compound & space group & functional & bulk modulus B [GPa] \\
\hline
ScBe$_6$ & R$\bar{3}$ & ML-LDA & 108 \\